Learned estimates of DFT results for materials that may not exist (not first-principles results):

| compound | symmetry | case | theory | remark | (+/0) charge transition level above the VBM [eV] |
|---|---|---|---|---|---|
| ErLiCs2Cl6 | #225 | Cs(Li) | ML-r2SCAN+rVV10 with HSE06 band edges | further charges may be stable; 4f levels left out | 1.6 |
| BaO | Fm-3m | F on O's site | ML-DD-RSH-CAM | further charges may be stable | 4.5 |
| ordered Ba1.5Sr0.5ZnWO6 | #160 | F(O) | ML-DFT-HSE06 | further charges may be stable | 3.8 |
| C12Cs12CdCl2N2O2 | #2 | V(Cs) | ML-r2SCAN+rVV10 with HSE06 band edges | further charges may be stable | 0.3 |